None of the values below was calculated or measured; each is a machine-learned estimate of what the named method would yield. Some random noise has been added.

For the interstitial detachment energy (cost of moving the added interstitial far from the cluster, all species neutral) of α-Ge containing F at an interstitial site attached to a complex of one vacancy and four As on adjoining lattice sites, ML-estimated HSE06 yields 0.5 eV.
For a nearest-neighbor F_Ge–Pd_Si pair in zinc-blende SiGe (an ordered alloy), ML-estimated HSE06 gives the binding energy E_b (neutral defects, energy released on pairing) as 2.8 eV.
We consider interstitial Ta next to Re at the Ge position in zinc-blende Si0.5Ge0.5 (F-43m, alloy in an ordered configuration), for which the ML-estimated HSE06 association energy (> 0 is attractive) for neutral defects is 2.0 eV.
ML-estimated HSE06 | Na on Si's site next to Nb on Ge's site in zinc-blende SiGe (F-43m, an ordered alloy) | binding energy (positive if they attract) (between neutral defects) | 2.8 eV
